ML-r2SCAN with HSE06 band edges predicts that the ScPd/GaAs(110) interface (remark: this method failed a lab check) has an n-type Schottky barrier height of 0.43 eV.

ML-r2SCAN+D3 gives melt-quenched amorphous Te-As-Ga (16 at.% As and 9 at.% Ga, balance Te) (remark: a learned potential made the glass) an estimated band gap excluding tail states of 0.92 eV.

ML-r2SCAN+rVV10 gives cubic Rb2PtCl6(100)/cubic ZnAl2S4(110) (remark: this method failed a lab check) a separation work of 0.24 J/m^2.

ML-r2SCAN with HSE06 band edges predicts that the ScIr/GaAs(001) interface (remark: this method failed a lab check) has an n-type Schottky barrier height of 0.42 eV.

ML-DFT-r2SCAN predicts that Ca3SiSn4O13 (P321) (remark: without LO-TO splitting) has a highest Γ-point phonon frequency of 852 1/cm.

ML-r2SCAN with HSE06 band edges gives the CoZn13/AlGaSb2(001) interface (remark: this method failed a lab check) an n-type Schottky barrier height of 0.51 eV.

ML-r2SCAN+rVV10 predicts that NiSc2Si (Fm-3m) has a bulk modulus K of 112 GPa.

ML-DFT-HSE06 gives Y2MoO7 (P2/c) a high-frequency relative permittivity of 3.93.

ML-r2SCAN+rVV10 predicts that cubic LuPd(100)/cubic BeTe(110) (remark: this method failed a lab check) has a separation work of 1.57 J/m^2.

ML-DFT-r2SCAN gives a (1 0 -1) slab of TiMg3Gd2Ge3O14 (P1) a surface energy σ of 1.22 J/m^2.

ML-HSE06+SOC gives the Zn0.75Cd0.25Se0.625Te0.375/Cd0.375Mg0.625Se0.4375Te0.5625 heterojunction, coherently strained to (001)-oriented CdS0.5625Te0.4375 (remark: this method failed a lab check) a valence band lineup (Zn0.75Cd0.25Se0.625Te0.375 measured from Cd0.375Mg0.625Se0.4375Te0.5625) of 0.34 eV.

ML-DFT-HSE06 predicts that Ca15Ta4Sb8O45 (P321) has a high-frequency relative permittivity of 3.55.

ML-DFT-r2SCAN gives AuNi4Zn3Nb6 (R-3m) a bulk modulus K of 181 GPa.

ML-DD-RSH-CAM gives Er at the Ca position in V2ZrCaO8 (I-4m2) (remark: further charges may be stable; 4f levels left out) an E(0/-1) - E_VBM of 5.02 eV.

ML-r2SCAN+rVV10 predicts that the (201) surface of Zr5VSi4 (P4/m) has a workfunction of 4.07 eV.

ML-DFT-PBEsol predicts that AuHf7 (P6_3/mmc) has a bulk modulus K of 119 GPa.

ML-HSE06+SOC predicts that the AlGaAs (Al content 93.75%)/AlGaP (Al content 25%) heterojunction, coherently strained to (001)-oriented GaAs (remark: this method failed a lab check) has a conduction band lineup (Al0.25Ga0.75P measured from Al0.9375Ga0.0625As) of -0.16 eV.

ML-DFT-r2SCAN gives Hf4Ir5Te5 (I-4) a ΔHf of -0.77 eV atom⁻¹.

ML-DFT-r2SCAN predicts that RuAl2Sr8O7 (Cm) has a shear elastic modulus of 41.7 GPa.

ML-DFT-r2SCAN predicts that the PtGe2/BeTe(110) interface has an interfacial energy of 0.92 J/m^2.

ML-r2SCAN+rVV10 gives double-layer Mg2Al2S5 (remark: this method failed a lab check) an interfacial work of separation of 0.246 J/m^2.

ML-r2SCAN+rVV10 gives tetragonal BaSe3(101)/cubic GaSb(100) (remark: this method failed a lab check) a separation work of 0.79 J/m^2.

ML-DFT-r2SCAN predicts that SrMgPO4F (C2/c) has a static k value of 11.0.

ML-r2SCAN+rVV10 predicts that cubic TmTl(110)/rhombohedral MoS2(0001) (remark: this method failed a lab check) has a separation work of 1.00 J/m^2.